A fitted model's guesses for materials that may not exist (not calculations):

formula; functional; remark; result
MFM-300(V(IV)) (C16H6O10V2); ML-DFT-r2SCAN; without LO-TO splitting; highest-frequency Γ mode without LO–TO splitting 3119 cm⁻¹
bilayer Nb4Co2PdS12; ML-r²SCAN+rVV10; this method failed a lab check; W_sep 0.348 J/m2